Crystal  Space group  Case  Theory  Remark  Result
orthorhombic ZnPt₃O₇  Pnma, #62  -  ML-r2SCAN  -  E_form -0.78 eV atom⁻¹
P63mc AlN(11-20) on R-3m Ba3V2O8(0001)  -  -  ML-r2SCAN+rVV10  this method failed a lab check  work of separation 0.99 J/m^2
ZrRh₃(100) (Pm3̄m)/Y₃Al₅O₁₂(100) (Ia3̄d)  -  -  ML-r2SCAN+rVV10 with HSE06 band edges  this method failed a lab check  ΦBn 1.90 eV
PH4In(Se2O4)2·2H2O  P6222  -  ML-r2SCAN+rVV10  without LO-TO splitting  highest Γ-point phonon frequency 3481 cm⁻¹
hexagonal YSe₃ZnAl  P6̄2m, #189  -  ML-r2SCAN  -  E_form -1.26 eV atom⁻¹
ZnAu2O4  I41/a  -  ML-r2SCAN  -  mean linear CTE at 300 K 9.6 ×10⁻⁶ K⁻¹
K3EuMg2Si2Sb2O14  Cmcm  -  ML-r2SCAN  -  effective mass of electrons 20.9 mₑ
cubic Tm₃Cu₃Bi₄  I4̄3d, #220  Y-for-Cu substitution, under the most favorable growth conditions for the defect  ML-r2SCAN with HSE06 band edges  further charges may be stable  defect formation enthalpy with the Fermi energy at midgap 4.83 eV